Surrogate-model predictions

ML-r2SCAN gives Re_int, q = +2 in BeO (P63mc) (wurtzite) a kinetic barrier to long-range diffusion of 2.37 eV.

surrogate HSE06 predicts that a Sb atom occupying an Al site next to a H_i interstitial in wurtzite AlN (remark: shallow levels aren't counted) has a transition level above valence band (+3/+1) of 1.67 eV.

ML-predicted HSE06 predicts that the Hf_La-Mg_La pair in hexagonal La2O3 (P-3m1) (remark: shallow levels aren't counted) has an energy of the +1/0 transition above the valence band top of 0.69 eV.

ML-predicted HSE06 gives a complex of Cl at a site normally held by O and the Cu interstitial at nearest-neighbour separation in α-Al2O3 a binding energy of the neutral pair of 2.62 eV.

surrogate r2SCAN gives N_O–V_O pair [-1] in ZnO (wurtzite) a migration enthalpy of 2.64 eV.

ML-estimated HSE06 predicts that one Cl atom in place of a host Si atom and Sn substituting for Si side by side in diamond cubic Si has a binding energy for Cl_Si(+2) + Sn_Si(0) → Cl_Si–Sn_Si(+2) of 0.5 eV.

ML-predicted HSE06 gives the Lu_Mg-H_i pair in B1 MgO a binding energy at E_F = the conduction band's bottom of 1.01 eV.

ML-HSE06 predicts that the nearest-neighbour configuration of a single Sc atom replacing Hf and a single Si atom replacing Zr in HfZrO4 (Pc) (an ordered alloy) (remark: shallow levels aren't counted) has a location of ε(+1/0) above the valence band edge of 0.75 eV.

surrogate HSE06 predicts that Ba at a site normally held by Hf adjacent to an extra Co atom between lattice sites in monoclinic HfO2 (P21/c) has a binding energy of the pair in charge state -1 of 0.84 eV.

ML-predicted HSE06 predicts that the Li_i defect adjacent to the Cu_W substitutional defect in bulk 2H-WSe2 (remark: shallow levels aren't counted) has a -1/-2 ionization level above the VBM of 0.86 eV.

ML-predicted HSE06 predicts that Zr occupying one Si site with one Fe atom in an interstitial position as its nearest neighbour in α-quartz SiO2 has a binding energy (positive if they attract) (between neutral defects) of 0.5 eV.

ML-HSE06 gives a Li_i interstitial next to interstitial Na in β-Si3N4 a reaction energy gain for Li_i(-1) + Na_i(+1) → Li_i–Na_i(0) of 1.6 eV.

estimated HSE06 predicts that a complex of Ga substituting for Si and a N_i interstitial in 4H-SiC (P63mc) has a binding energy with the Fermi level at the conduction band's bottom of -0.55 eV.

ML-predicted HSE06 gives cadmium substituting for copper paired with chlorine in place of one oxygen atom in cuprite Cu2O a charge-conserving binding energy for Cd_Cu(+1) + Cl_O(-1) → Cd_Cu–Cl_O(0) of 0.95 eV.

surrogate HSE06 gives one Ta atom in place of a host Sr atom with Mg occupying one Ti site as its nearest neighbour in tetragonal SrTiO3 a binding energy (positive if they attract) (Mg_Ti(-2) + Ta_Sr(+3) → Mg_Ti–Ta_Sr(+1)) of 0.42 eV.

ML-estimated r2SCAN gives P_N + V_N complex in ZrN (Fm-3m) (rock-salt) a migration energy of 4.27 eV.